Estimates, from a fitted model

# ML-estimated band gap [electronvolts]; ML-estimated volume per atom [Å³]; ML-estimated Young modulus [GPa]
AlK3S3, 3.85, 27.9, 26
AsMo3O9, 1.56, 13.21, 90
YTl3Te2.7S0.3, 0.82, 32.4, 36
ZnRb2Te2, 3.08, 38.5, 21
Ga0.83In0.17N, 2.72, 12.07, 240
Mg2VN3, 2.48, 11.89, 160
Sr3N0.92O0.06Sb0.9Mo0.1, 1.03, 27.4, 90
CuBi0.06As0.94PtS2, 0.76, 17.64, 110
CaS0.96O0.04, 4.53, 22.7, 100
C2/m Pb7Bi4S13, 0.72, 25.9, 55
Bi0.01Sb0.99TeAsSe2, 0.60, 26.8, 45
Li2Ge3B2, 1.06, 13.86, 120
SnGa2BaTe6, 0.87, 34.3, 36
K0.8Fe1.6Se1.96S0.04, 0.58, 24.0, 30
In2Zn3Te6, 1.63, 31.0, 47
TlSm0.8Er0.2S2, 1.99, 26.4, 63